Output of a DFT surrogate.

- Y2SiO5 (space group P21/c), N on O's site: ML-r2SCAN with HSE06 band edges (remark: further charges may be stable) ε(0/1+) − E_v 1.66 eV
- Mg (0001)/single-layer WSSe (S side down) contact: ML-r2SCAN+rVV10 work of adhesion W_adh for rigid separation 0.53 J/m2
- Ir (001)/olivine-structured BeAl2O4 (101) interface: ML-r2SCAN+rVV10 with HSE06 band edges barrier height Φ_Bn 4.94 eV
- tetragonal Al4RuTi5(111) surface (space group P4/mmm, #123): ML-r2SCAN meta-GGA surface energy per unit area 1.93 J/m2
- orthorhombic Gd3Pd (space group Cmcm, #63): ML-r2SCAN meta-GGA Drude plasma frequency 2.20 eV
- amorphous 75Ga2O3-25Y2O3 (mol%): an ML model of a learned potential density 4.51 g/cc
- orthorhombic AlAuGaK4Li (space group Amm2, #38): ML-PBEsol + spin-orbit coupling room-temperature resistivity 53 uOhm cm
- monoclinic B2CaCr4Si2 (space group P2_1/m, #11), Vac_B migration, path: the easiest: ML-r2SCAN on a learned potential's paths migration energy ΔE_m 2.16 eV